Approximate values: calculated results with some random noise added.

Checked the approximate DFT-HSE06 migration barrier (in all three dimensions) for N migration by the interstitial mechanism in GaAs (F-43m, zinc-blende, charge -1) and got 2.1 eV.
Checked the approximate DFT-r2SCAN migration barrier (in all three dimensions) for the Mg–vacancy pair moving on the Rh sublattice in fcc rhodium and got 1.9 eV.
According to approximate DFT-r2SCAN, the migration barrier (within the (0 0 1) plane) for the Ge–vacancy pair moving on the Ga sublattice in wurtzite gallium nitride (-2 charge state) equals about 2.91 eV.
Approximate DFT-HSE06 migration barrier (along [0 0 1]) for Ga migration by the interstitial mechanism in SiO2 (P3221, α-quartz, charge +3): about 0.01 eV.
The migration barrier (within the (0 0 1) plane) for migration of the Zn interstitial in bulk 2H-tungsten diselenide (+2 charge state), according to approximate DFT-r2SCAN, is about 0.90 eV.
When migration of the Al interstitial in fluorite-type calcium fluoride (+1 charge state) is treated with approximate DFT-r2SCAN, the migration barrier (in all three dimensions) is 1.58 eV.
Question: For migration of the Br interstitial in zincblende gallium antimonide (+1 charge state) (remark: The final single points moved r2SCAN's barrier by -0.14 eV, so it depends on the k-points, or on which electronic state a run finds), what is the migration barrier (in all three dimensions) in approximate DFT-r2SCAN? Answer: about 1.0 eV.
For migration of the Co interstitial in monoclinic zirconia (+3 charge state, unpaired electrons: 2) (remark: If the spin changes on the way, to 4 unpaired electrons, the barrier in r2SCAN could be as low as 2.93 eV), the approximate DFT-r2SCAN migration barrier (within the (1 0 0) plane) is 2.9 eV.
For the migration barrier (in all three dimensions) for the Mo–vacancy pair moving on the Co sublattice in fluorite-type cobalt disilicide, the approximate DFT-r2SCAN value is 2.0 eV.
For a system consisting of Mn migration by the interstitial mechanism in AlN (P63mc, wurtzite, charge +2, unpaired electrons: 5), the approximate DFT-HSE06 migration barrier (within the (0 0 1) plane) is 1.31 eV.
